Estimated by a model fitted to DFT

{"formula": "TeO₂(101)/CoAl(110) interface", "xc": "ML-predicted r2SCAN+rVV10", "remark": "this method failed a lab check: a work of adhesion's change between two substrates", "work of separation W_sep [J m-2]": 1.75}